| crystal | symmetry | theory | estimated E_g^dir [eV] |
|---|---|---|---|
| O4OsRa2 | #2 | ML-HSE06 | 1.78 |
| Br8CdCs4Hg | #15 | ML-HSE06 | 3.03 |
| C17H12V3S | #4 | ML-r2SCAN+rVV10 | 1.22 |
| CoCsF6Fr2 | #71 | ML-r2SCAN+U | 2.53 |
| Ag8F20Mo3S | #15 | ML-HSE06 | 1.81 |
| CoLiS4Zn2 | #26 | ML-HSE06 | 2.23 |
| BrF8K2 | #12 | ML-r2SCAN | 2.22 |
| C8H6F3N5O2 | #2 | ML-HSE06 | 4.22 |